Machine-learning estimates, not calculations

the hexagonal AuSn (101̄1)/cubic TbAs (100) interface was studied in surrogate r2SCAN+rVV10, where its interface separation energy equals 1.19 J/m². Within surrogate r2SCAN+rVV10, the cubic NbC (100)/hexagonal KSnAs (101̄0) interface (remark: this method failed a lab check: work of separation) is found to have an interface separation energy of 0.76 J/m². Within surrogate r2SCAN+rVV10, Pm-3m Cu3Au(111) on Fm-3m Co2MnAl(111) is found to have an interface separation energy of 3.23 J/m². Al(001) on HfSi2(101) (C49 structure) was studied in surrogate r2SCAN+rVV10 (remark: this method has passed no lab check, and failed one on pairs that react), where its work of interfacial separation per unit area equals 2.07 J/m². Within surrogate r2SCAN+rVV10, Pnma BaBr2(100) on I-42d SiO2(110) is found to have an interface separation energy of 1.1 J/m². the cubic LaMg (100)/tetragonal TaMoN (001) interface was studied in surrogate r2SCAN+rVV10, where its interface separation energy equals 1.81 J/m². the cubic YNi₂ (110)/orthorhombic SrGd₂O₄ (001) interface was studied in surrogate r2SCAN+rVV10 (remark: this method failed a lab check: work of separation), where its interface separation energy equals 1.72 J/m². the cubic Li₂Te (111)/trigonal SrZn₂P₂ (0001) interface was studied in surrogate r2SCAN+rVV10, where its interface separation energy equals 0.55 J/m². Rh (111) deposited on B-terminated MoB₂ (0001) was studied in surrogate r2SCAN+rVV10 (remark: this method has passed no lab check, and failed one on pairs that react), where its work of interfacial separation per unit area equals 4.8 J/m². Within surrogate r2SCAN+rVV10, the cubic LaPt₂ (100)/cubic CdO (100) interface (remark: this method failed a lab check: work of separation) is found to have an interface separation energy of 1.93 J/m². Within surrogate r2SCAN+rVV10, the cubic ZnS (100)/cubic ZnTe (100) interface is found to have an interface separation energy of 0.8 J/m². Ir(111) on SrSnO3(001) (orthorhombic perovskite structure) was studied in surrogate r2SCAN+rVV10 (remark: this method failed a lab check: a work of adhesion's change between two substrates), where its work of interfacial separation per unit area equals 1.86 J/m². Within surrogate r2SCAN+rVV10, the cubic CoGa (110)/tetragonal V₅Si₃ (110) interface is found to have an interface separation energy of 4.08 J/m². Within surrogate r2SCAN+rVV10, Ba (110) deposited on SrO (001) (remark: this method failed a lab check: a work of adhesion's change between two substrates) is found to have a work of interfacial separation per unit area of 0.45 J/m². the cubic V (110)/tetragonal CuGaTe₂ (110) interface was studied in surrogate r2SCAN+rVV10 (remark: this method failed a lab check: work of separation), where its interface separation energy equals 2.51 J/m². Within surrogate r2SCAN+rVV10, the rhombohedral SbI₃ (0001)/cubic Rb₂TeCl₆ (111) interface is found to have an interface separation energy of 0.22 J/m². the tetragonal NbGa₃ (001)/cubic Si (100) interface was studied in surrogate r2SCAN+rVV10 (remark: this method failed a lab check: work of separation), where its interface separation energy equals 3.55 J/m². the orthorhombic Ti₃B₄ (001)/tetragonal Nb₃B₂ (110) interface was studied in surrogate r2SCAN+rVV10, where its interface separation energy equals 4.23 J/m². Within surrogate r2SCAN+rVV10, R-3m KNdS2(10-14) on R-3m KHoS2(10-14) is found to have an interface separation energy of 1.15 J/m². Within surrogate r2SCAN+rVV10, the tetragonal Gd₂BiO₂ (101)/monoclinic Ga₄GeO₈ (001) interface (remark: this method failed a lab check: work of separation) is found to have an interface separation energy of 1.56 J/m². Within surrogate r2SCAN+rVV10, P63/mmc CuS(0001) on P3121 Se(10-10) (remark: this method failed a lab check: work of separation) is found to have an interface separation energy of 0.67 J/m². the cubic Ra (100)/orthorhombic Ta₅B₆ (010) interface was studied in surrogate r2SCAN+rVV10, where its interface separation energy equals 1.65 J/m². Within surrogate r2SCAN+rVV10, the TaN (112̄0) (P6̄2m)/cubic Co (100) interface is found to have an interface separation energy of 3.06 J/m². the cubic Pd (100)/monoclinic In₆S₇ (001) interface was studied in surrogate r2SCAN+rVV10 (remark: this method failed a lab check: work of separation), where its interface separation energy equals 1.96 J/m².